Neural-network predictions for known or invented materials (not simulated directly)

According to ML-r2SCAN, BiCTa₂ (P6₃/mmc) has a vibrational Helmholtz energy A_vib at 298 K of -8 meV/atom.